# Values estimated by a neural network for possibly hypothetical materials (not first-principles results)

When Sb₂AsSe₂ (C2/m) is calculated with ML-r2SCAN, the elastic modulus c12 is 18 GPa.